All values below are estimates from a machine-learned model of what the named method would give, not calculations or measurements. Some random noise has been added.

For reference, the surrogate HSE06 pair binding energy (energy of the isolated neutral defects minus that of the neutral pair) for Ta occupying one Ge site with Mg at a site normally held by Ge as its nearest neighbour in germanium is 2.1 eV.
The surrogate HSE06 prediction for the binding energy (cost of moving the two defects far apart, all species neutral) of Cu occupying one Ge site as a nearest neighbour of a substitutional Sn atom in germanium is 0.18 eV.
Property: binding energy (neutral pair relative to its separate neutral parts, positive if bound); system: one S atom in place of a host Ge atom adjacent to Sn substituting for Si in SiGe; surrogate HSE06 value: 0.9 eV.
For an extra Ni atom between lattice sites next to substitutional In on the Ge site in SiGe, the pair binding energy (energy of the isolated neutral defects minus that of the neutral pair) expected from surrogate HSE06 is 1.3 eV.
The value we adopt for the surrogate HSE06 pair binding strength (energy by which the neutral pair lies below its separate neutral constituents) of SiGe, ordered as zinc blende (the real alloy is random) containing substitutional La on the Si site and the N-on-Ge substitution as nearest neighbours is 3.66 eV.
